Approximate values: calculated results with some random noise added.

If you need the conduction band step from BaSb2O6 to CsAuCl3 for a film of CsAuCl3 (001) (I4/mmm) on BaSb2O6 (10-12) (P-31m), approximate r2SCAN+rVV10 with HSE06 band edges gives -1.40 eV.
For Br as an interstitial at the interface of Si0.5Ge0.5 on Si(111) (0.65×10¹⁴ per cm²) (remark: another sort of site lies lower; the alloy is an ordered stand-in), approximate DFT (r2SCAN) gives the interfacial segregation energy relative to bulk Si0.5Ge0.5 as about 0.0 eV.
For the Si0.5Ge0.5/Si(111) interface (remark: the alloy is an ordered stand-in), the approximate hybrid DFT (HSE06) conduction band step from Si to Si0.5Ge0.5 is about 0.1 eV.
Approximate PBE0 E_bind (energy cost of separating the pair) for (Zr_Al–H_i)²⁺ formed from Zr_Al⁺ + H_i⁺ for an interstitial H atom neighboring Zr replacing Al in corundum (Al2O3): about 0.18 eV.
The approximate r2SCAN with HSE06 band edges electron injection barrier for a film of WC on Ga2AsSb (001) (remark: this method failed a lab check: a barrier's change between two contacts on one III–V crystal; this method failed a lab check: a barrier's change between two nitrides or other such compounds on Si or Ge) is about -0.15 eV.
